Output of a DFT surrogate for real and hypothetical materials (not simulated directly).

1. BiZr2O2 (I4/mmm): ML-DFT-r2SCAN density of states at the Fermi level 0.341 per eV per atom
2. La$_2$AuAs (P4/mmm, tetragonal): ML-r2SCAN+rVV10 density of states at the Fermi level 0.677 per eV per atom